Surrogate-model predictions

compound, theory, ideal work of separation (W_sep) [J m⁻²]
Fm-3m PaN(100) on R-3m PtTe(0001), surrogate r2SCAN+rVV10, 1.85
CoSn(101̄0) (P6/mmm) on top of ZrSi(010) (Cmcm), surrogate r2SCAN+rVV10, 2.99